| crystal | space group | system | method | activation barrier for hopping [eV] |
|---|---|---|---|---|
| Ca3YSi12NiPd3 | C2/m | Ni migration by the interstitial mechanism, path: the easiest | ML-r²SCAN on a learned potential's paths | 0.94 |